In place of calculations or measurements, all entries below give a machine-learned model's estimate of what the named method would yield. Some random noise has been added.

For Co(0001) bonded to HfO2(111) (baddeleyite structure) with an amount of magnesium equivalent to 0.44 ML in between (remark: not checked against measurements), we find the estimated r2SCAN relaxed film-substrate work of separation to be 1.30 J/m².
According to estimated r²SCAN+rVV10, the relaxed film-substrate work of separation for La(111) deposited over 6.3 atoms of carbon per square nanometre on Ti-terminated TiB2(0001) (aluminium diboride type) (remark: this method has passed no lab check, and failed one on pairs that react) equals 4.2 J/m².
Q: What is the estimated r2SCAN relaxed separation energy per unit area for an overlayer of Al(111) on MgB-terminated MgB2(10-14) (aluminium diboride type) with fluorine at a dose of 1.1e15 cm^-2 at the buried interface (remark: not checked against measurements)? A: about 0.5 J/m².
[estimated r²SCAN+rVV10] The impurity-modified work of separation for the Ag(001)/SiO2(0001) (quartz structure) boundary decorated with carbon at an areal density of 7.8 nm^-2 (remark: this method failed a lab check: a work of adhesion's change between two substrates) is 0.32 J/m².
We report the estimated r²SCAN+rVV10 work of separation for the Al(111)/AlF3(01-12) (rhombohedral trifluoride type) stack with an amount of boron equivalent to 1/3 ML between the layers (remark: this method failed a lab check: a work of adhesion's change between two substrates) as about 0.65 J/m².
Property: relaxed film-substrate work of separation; system: MoC(10-10) (tungsten carbide type) coated with RuAl(110), with aluminum at 0.25 monolayer coverage at the boundary (remark: not checked against measurements); estimated r2SCAN value: about 1.9 J/m².
The value we adopt for the estimated r²SCAN+rVV10 relaxed work of separation (impurity left on the energetically preferred surface) of Ti-terminated Ti2AlC(0001) (211 MAX type) covered first with 10.3 atoms/nm² of boron and then with TiN(001) (remark: this method has passed no lab check, and failed one on pairs that react) is 2.6 J/m².
The estimated r²SCAN+rVV10 data give the work of separation (relaxed, with the impurity staying on whichever surface gives the lower energy) for an overlayer of Ni(111) on Al2O3(11-20) (corundum structure) with an amount of boron equivalent to 0.43 ML at the buried interface (remark: this method failed a lab check: a work of adhesion's change between two substrates) as 2.1 J/m².
For reference, the estimated r2SCAN relaxed interfacial work of separation for the Bi(0001)/NbO(110) (niobium monoxide type) stack with 5.0 atoms/nm² of manganese between the layers (remark: not checked against measurements) is 1.8 J/m².
The estimated r²SCAN+rVV10 value of the relaxed work of adhesion for the interface between Rh(111) and PtSi(011) (MnP type) containing hydrogen at 12.2 atoms per nm² (remark: this method has passed no lab check, and failed one on pairs that react) is 2.2 J/m².
The estimated r²SCAN+rVV10 number for the work of separation (relaxed separated slabs minus the joined interface, per unit area, with the impurity on its preferred side) of RuAl(110) in contact with TaB(111) (CrB type) across an interface containing hydrogen impurities at 4.9e14 cm⁻² (remark: this method has passed no lab check, and failed one on pairs that react) is 3.8 J/m².
The work of separation for In(101) on Al-terminated LiAlO2(101) (γ-LiAlO2 type) with chromium at an areal density of 12.0 nm^-2 where the two meet (remark: this method failed a lab check: a work of adhesion's change between two substrates), according to estimated r²SCAN+rVV10, is 1.6 J/m².
In this work, the film-substrate work of separation (including relaxation, with the impurity remaining on the surface where it is more stable) for the TiN(001)/ZnTiO3(10-14) (ilmenite type) stack with 10.6 atoms/nm² of nitrogen between the layers (remark: this method failed a lab check: a work of adhesion's change between two substrates) at the estimated r²SCAN+rVV10 level is 0.4 J/m².
As for a film of Mo(110) on SiO2(0001) (quartz structure) with nitrogen at 0.55 monolayer coverage at the interface (remark: this method failed a lab check: a work of adhesion's change between two substrates), the relaxed work of separation with estimated r²SCAN+rVV10 comes out at 0.2 J/m².
Evaluating the work of separation after relaxation for Pd(001) deposited over an amount of hydrogen equivalent to 0.91 ML on ZnO(10-10) (wurtzite type) (remark: this method failed a lab check: a work of adhesion's change between two substrates) with estimated r²SCAN+rVV10 gives 1.6 J/m².
For reference, the estimated r2SCAN interfacial work of separation (both surfaces relaxed, impurity retained by the one that binds it more strongly) for NiAl(110)/YF3(010) (β-YF3 type) with a sheet density of 3.6e14 carbon atoms per cm² between film and substrate (remark: not checked against measurements) is 0.7 J/m².
For reference, the estimated r2SCAN interfacial work of separation for W(110) bonded to LaAlO3(10-14) (rhombohedral perovskite type) with a sheet density of 1.2e15 manganese atoms per cm² in between (remark: not checked against measurements) is 1.98 J/m².
In the case of the Ni(001)/TiO2-terminated SrTiO3(001) (cubic perovskite type) boundary decorated with 9.2 atoms/nm² of fluorine (remark: not checked against measurements), the relaxed adhesion energy (work per area to split the interface, minimized over which surface keeps the impurity) from estimated r2SCAN is 0.7 J/m².
